Machine-learning estimates, not calculations

A Lu_Hf substitution beside Lu at a Hf site in polar orthorhombic HfO2 (Pca21) was studied in ML-HSE06 (remark: shallow levels aren't counted), where its transition level above valence band (+1/0) equals 0.47 eV. Within surrogate HSE06, Li on the Si sublattice with one Mo atom in place of a host C atom as its nearest neighbour in 4H-SiC (remark: shallow levels aren't counted) is found to have a +2/+1 charge-state transition energy above the VBM of 0.07 eV.